Machine-learning estimates, not calculations

| compound | method | remark | work of separation [J/m²] |
|---|---|---|---|
| C2/m CuAl(10-1)/P6_3/mmc Ta3AlC2(0001) stack | ML-estimated r2SCAN+rVV10 | - | 3.83 |
| Pnma CaSnO3(100) on R3c BiAlO3(11-20) | ML-estimated r2SCAN+rVV10 | - | 3.2 |
| Fm-3m TbAs(100)/Cmcm V2B3(111) stack | ML-estimated r2SCAN+rVV10 | - | 2 |
| F-43m CdSe(110)/Fm-3m ZrO2(110) stack | ML-estimated r2SCAN+rVV10 | - | 0.75 |
| Im-3m W(110)/I4/mcm Zr2Ni(101) stack | ML-estimated r2SCAN+rVV10 | - | 4.32 |
| Pnma NiSi(111)/P6_3/mmc CuScO2(10-10) stack | ML-estimated r2SCAN+rVV10 | this method failed a lab check: work of separation | 1.44 |
| P4_2/nmc Nb4O5(100)/P6_3mc Ru7B3(11-20) stack | ML-estimated r2SCAN+rVV10 | - | 4.79 |
| Pm-3m YbHg(110)/Im-3m Mo(100) stack | ML-estimated r2SCAN+rVV10 | - | 2.74 |